# Neural-network predictions for known or invented materials (not first-principles results)

ML-r2SCAN+rVV10 run on Li2Pd3Sn2 (space group R3m) finished: absorption cross section per particle volume (C_abs/V) for a small sphere immersed in water, 400 to 700 nm = 36 μm²/μm³
ML-DFT-r2SCAN run on Ga3Fe13NiAg6As (space group Pbcm) finished: absorption cross section per particle volume (C_abs/V) for a small sphere immersed in water, 400 to 700 nm = 18 μm²/μm³
ML-DFT-r2SCAN run on AlCo4Ni6 (space group I-42m) finished: absorption cross section per particle volume (C_abs/V) for a small sphere immersed in water, 400 to 700 nm = 14 μm²/μm³
ML-DFT-r2SCAN run on Ca2Ag4Ga3Si (space group P-4m2) finished: absorption cross section per particle volume (C_abs/V) for a small sphere immersed in water, 400 to 700 nm = 30 μm²/μm³
ML-DFT-r2SCAN run on WSe (space group Pm-3m) finished: absorption cross section per particle volume (C_abs/V) for a small sphere immersed in water, 400 to 700 nm = 11 μm²/μm³
ML-DFT-r2SCAN run on AlCr2SnRu12 (space group C2/m) finished: absorption cross section per particle volume (C_abs/V) for a small sphere immersed in water, 400 to 700 nm = 7.5 μm²/μm³
ML-DFT-r2SCAN run on Ba2PdAg3Pt4 (space group P-4m2) finished: absorption cross section per particle volume (C_abs/V) for a small sphere immersed in water, 400 to 700 nm = 18 μm²/μm³
ML-DFT-r2SCAN run on Ba2Pt3CuIr4 (space group P-4m2) finished: absorption cross section per particle volume (C_abs/V) for a small sphere immersed in water, 400 to 700 nm = 15 μm²/μm³
ML-DFT-r2SCAN run on Zr6Ru23 (space group Fm-3m) finished: absorption cross section per particle volume (C_abs/V) for a small sphere immersed in water, 400 to 700 nm = 8.4 μm²/μm³
ML-r2SCAN+rVV10 run on Sb3Se2 (space group P-3) finished: absorption cross section per particle volume (C_abs/V) for a small sphere immersed in water, 400 to 700 nm = 7.9 μm²/μm³
ML-DFT-r2SCAN run on Ba6Mg4Zn3Au5 (space group P-4) finished: absorption cross section per particle volume (C_abs/V) for a small sphere immersed in water, 400 to 700 nm = 32 μm²/μm³
ML-r2SCAN+rVV10 run on EuSc6Ag2Cl2O10 (space group P-3m1) finished: absorption cross section per particle volume (C_abs/V) for a small sphere immersed in water, 400 to 700 nm = 2.4 μm²/μm³
ML-DFT-r2SCAN run on SnRh4In (space group C2/m) finished: absorption cross section per particle volume (C_abs/V) for a small sphere immersed in water, 400 to 700 nm = 16 μm²/μm³
ML-DFT-r2SCAN run on TiNbCrIr (space group F-43m) finished: absorption cross section per particle volume (C_abs/V) for a small sphere immersed in water, 400 to 700 nm = 8.0 μm²/μm³
ML-DFT-r2SCAN run on Ba8Si10Os7Pd2 (space group C2) finished: absorption cross section per particle volume (C_abs/V) for a small sphere immersed in water, 400 to 700 nm = 15 μm²/μm³
ML-DFT-r2SCAN run on MgPt2Ge (space group I4/mmm) finished: absorption cross section per particle volume (C_abs/V) for a small sphere immersed in water, 400 to 700 nm = 14 μm²/μm³
ML-DFT-r2SCAN run on Au4Ni2In5 (space group P2/m) finished: absorption cross section per particle volume (C_abs/V) for a small sphere immersed in water, 400 to 700 nm = 14 μm²/μm³
ML-r2SCAN+rVV10 run on La17SnBi6N5 (space group P2/m) finished: absorption cross section per particle volume (C_abs/V) for a small sphere immersed in water, 400 to 700 nm = 13 μm²/μm³
ML-r2SCAN+rVV10 run on Ti2Ni3As4 (space group P-3m1) finished: absorption cross section per particle volume (C_abs/V) for a small sphere immersed in water, 400 to 700 nm = 15 μm²/μm³
ML-DFT-r2SCAN run on Sr2Rh2Au3 (space group C2/m) finished: absorption cross section per particle volume (C_abs/V) for a small sphere immersed in water, 400 to 700 nm = 19 μm²/μm³
ML-DFT-r2SCAN run on ScNb3VGeN4 (space group P-3m1) finished: absorption cross section per particle volume (C_abs/V) for a small sphere immersed in water, 400 to 700 nm = 17 μm²/μm³
ML-DFT-r2SCAN run on Ti6VPt5 (space group Immm) finished: absorption cross section per particle volume (C_abs/V) for a small sphere immersed in water, 400 to 700 nm = 14 μm²/μm³
ML-DFT-r2SCAN run on Ba5Zn6 (space group Cmmm) finished: absorption cross section per particle volume (C_abs/V) for a small sphere immersed in water, 400 to 700 nm = 35 μm²/μm³
ML-DFT-r2SCAN run on Hf5As4Al (space group P4/mmm) finished: absorption cross section per particle volume (C_abs/V) for a small sphere immersed in water, 400 to 700 nm = 16 μm²/μm³
ML-DFT-r2SCAN run on LaSc2NbPd5Ru2 (space group R-3m) finished: absorption cross section per particle volume (C_abs/V) for a small sphere immersed in water, 400 to 700 nm = 12 μm²/μm³
ML-DFT-r2SCAN run on NbZr (space group P212121) finished: absorption cross section per particle volume (C_abs/V) for a small sphere immersed in water, 400 to 700 nm = 12 μm²/μm³
ML-DFT-r2SCAN run on In3Pd2Pt4 (space group C2/m) finished: absorption cross section per particle volume (C_abs/V) for a small sphere immersed in water, 400 to 700 nm = 20 μm²/μm³
ML-DFT-r2SCAN run on FeSr6Mg6 (space group Immm) finished: absorption cross section per particle volume (C_abs/V) for a small sphere immersed in water, 400 to 700 nm = 39 μm²/μm³
ML-DFT-r2SCAN run on Sc3Pt3In2Hg (space group Amm2) finished: absorption cross section per particle volume (C_abs/V) for a small sphere immersed in water, 400 to 700 nm = 15 μm²/μm³
ML-DFT-r2SCAN run on MgGaGe (space group Pmmn) finished: absorption cross section per particle volume (C_abs/V) for a small sphere immersed in water, 400 to 700 nm = 8.4 μm²/μm³
ML-DFT-r2SCAN run on CaAg6Al6 (space group Immm) finished: absorption cross section per particle volume (C_abs/V) for a small sphere immersed in water, 400 to 700 nm = 13 μm²/μm³
ML-r2SCAN+rVV10 run on CrGeSe4 (space group C2/m) finished: absorption cross section per particle volume (C_abs/V) for a small sphere immersed in water, 400 to 700 nm = 10 μm²/μm³